Machine-learning estimates, not calculations

monoclinic hafnium(IV) oxide [P21/c, no. 14], diffusion of interstitial Ti, triply positive; surrogate r²SCAN; migration barrier 2.53 eV
monoclinic ZrO2 [P21/c], interstitial Mn next to interstitial O; estimated HSE06 (remark: shallow levels aren't counted); charge-state transition level (4+/3+) referenced to the VBM 1.2 eV
3C-carborundum [F-43m, no. 216], Ge–O defect pair (Ge_Si–O_i); estimated HSE06; binding energy (positive if bound) for Ge_Si (q = 0) + O_i (q = +1) ⇌ (Ge_Si–O_i) (q = +1) -0.18 eV
theta-aluminum(III) oxide, Ca–Cd defect pair (Ca_Al–Cd_Al); surrogate HSE06; binding energy (positive if bound) for Ca_Al (q = +1) + Cd_Al (q = +1) ⇌ (Ca_Al–Cd_Al) (q = +2) 0.07 eV
gallium mononitride, Nb–K defect pair (Nb_Ga–K_i); ML-estimated HSE06; binding energy (positive if bound) for Nb_Ga (q = +2) + K_i (q = +1) ⇌ (Nb_Ga–K_i) (q = +3) -0.75 eV
magnesium monoxide, Nb–Ti defect pair (Nb_Mg–Ti_Mg); surrogate HSE06; binding energy (positive if bound) for Nb_Mg (q = +2) + Ti_Mg (q = +1) ⇌ (Nb_Mg–Ti_Mg) (q = +3) -0.61 eV